# Neural-network predictions for materials that may not exist

- FeIn5 (I4/mcm): ML-DFT-r2SCAN (remark: without LO-TO splitting) highest-frequency Γ mode without LO–TO splitting 213 cm^-1
- rhombohedral BiCa2Rh3 (R-3m): ML-DFT-r2SCAN (remark: without LO-TO splitting) highest-frequency Γ mode without LO–TO splitting 236 cm^-1
- BaAgSF (P4/nmm): ML-DFT-r2SCAN (remark: without LO-TO splitting) highest-frequency Γ mode without LO–TO splitting 292 cm^-1
- tetragonal Co2Ge3Pt6Ru (P4_1): ML-DFT-r2SCAN (remark: without LO-TO splitting) highest-frequency Γ mode without LO–TO splitting 265 cm^-1
- monoclinic As12La3Mg12Y (P2_1/c): ML-r²SCAN+rVV10 (remark: without LO-TO splitting) highest-frequency Γ mode without LO–TO splitting 333 cm^-1
- cubic F3InMn (Pm-3m): ML-PBEsol+U (remark: without LO-TO splitting) highest-frequency Γ mode without LO–TO splitting 362 cm^-1
- monoclinic B8CdS16Sr3 (C2/m): ML-r²SCAN+rVV10 (remark: without LO-TO splitting) highest-frequency Γ mode without LO–TO splitting 935 cm^-1
- tetragonal ordered Cd0.5Zn0.5SnSb2 (I-4): ML-r²SCAN+rVV10 (remark: without LO-TO splitting) highest-frequency Γ mode without LO–TO splitting 197 cm^-1
- orthorhombic CuKLu2Se4 (Cmcm): ML-DFT-r2SCAN (remark: without LO-TO splitting) highest-frequency Γ mode without LO–TO splitting 213 cm^-1
- monoclinic Ge4Pb3S8Sn (Cm): ML-r²SCAN+rVV10 (remark: without LO-TO splitting) highest-frequency Γ mode without LO–TO splitting 299 cm^-1
- TlAsTeO6 (P312): ML-r²SCAN+U (remark: without LO-TO splitting) highest-frequency Γ mode without LO–TO splitting 717 cm^-1
- monoclinic F8K2Mn3 (C2/m): ML-r²SCAN+U+rVV10 (remark: without LO-TO splitting) highest-frequency Γ mode without LO–TO splitting 413 cm^-1
- monoclinic As2Ba2CaLa4O20W2 (Pc): ML-DFT-r2SCAN (remark: without LO-TO splitting) highest-frequency Γ mode without LO–TO splitting 865 cm^-1
- cubic samarium zirconate (Fd-3m): ML-DFT-r2SCAN (remark: without LO-TO splitting) highest-frequency Γ mode without LO–TO splitting 768 cm^-1
- monoclinic K3PbS4Tl3 (P2_1/c): ML-r²SCAN+rVV10 (remark: without LO-TO splitting) highest-frequency Γ mode without LO–TO splitting 255 cm^-1
- MgCa(O2)2 (C2): ML-DFT-r2SCAN (remark: without LO-TO splitting) highest-frequency Γ mode without LO–TO splitting 921 cm^-1
- scheelite-type rubidium perrhenate: ML-DFT-r2SCAN (remark: without LO-TO splitting) highest-frequency Γ mode without LO–TO splitting 992 cm^-1
- orthorhombic La2O13Te2Y4 (Ibca): ML-r²SCAN+U (remark: without LO-TO splitting) highest-frequency Γ mode without LO–TO splitting 680 cm^-1
- monoclinic O32SnSr3V12 (Cm): ML-r²SCAN+U (remark: without LO-TO splitting) highest-frequency Γ mode without LO–TO splitting 1002 cm^-1
- orthorhombic AsCuNiO4 (Cmcm): ML-r²SCAN+U (remark: without LO-TO splitting) highest-frequency Γ mode without LO–TO splitting 825 cm^-1
- tetragonal AgCa6In2 (P4_2/mnm): ML-DFT-r2SCAN (remark: without LO-TO splitting) highest-frequency Γ mode without LO–TO splitting 200 cm^-1
- rhombohedral CdK6P2Te (R-3m): ML-DFT-r2SCAN (remark: without LO-TO splitting) highest-frequency Γ mode without LO–TO splitting 301 cm^-1
- monoclinic NbRbS5 (P2_1/c): ML-r²SCANh (remark: without LO-TO splitting) highest-frequency Γ mode without LO–TO splitting 533 cm^-1
- triclinic CuGa4InO10Rh (P-1): ML-DFT-r2SCAN (remark: without LO-TO splitting) highest-frequency Γ mode without LO–TO splitting 715 cm^-1
- triclinic ClGaGeO4 (P-1): ML-DFT-r2SCAN (remark: without LO-TO splitting) highest-frequency Γ mode without LO–TO splitting 958 cm^-1
- rhombohedral F6RuTl4 (R-3c): ML-DFT-r2SCAN (remark: without LO-TO splitting) highest-frequency Γ mode without LO–TO splitting 443 cm^-1
- rhombohedral KLi6O6Rh (R-3m): ML-DFT-r2SCAN (remark: without LO-TO splitting) highest-frequency Γ mode without LO–TO splitting 686 cm^-1
- rhombohedral F6NbNi (R-3): ML-r²SCAN+U (remark: without LO-TO splitting) highest-frequency Γ mode without LO–TO splitting 633 cm^-1
- orthorhombic Ca2S4SeZn3 (Cmc2_1): ML-DFT-r2SCAN (remark: without LO-TO splitting) highest-frequency Γ mode without LO–TO splitting 352 cm^-1
- monoclinic Cd5Nd2S8 (P2/m): ML-r²SCAN+rVV10 (remark: without LO-TO splitting) highest-frequency Γ mode without LO–TO splitting 327 cm^-1
- Zr2Co2Sn (P42/mnm): ML-DFT-r2SCAN (remark: without LO-TO splitting) highest-frequency Γ mode without LO–TO splitting 253 cm^-1
- tetragonal AlCrNiO4 (P4_1): ML-DFT-r2SCAN (remark: without LO-TO splitting) highest-frequency Γ mode without LO–TO splitting 743 cm^-1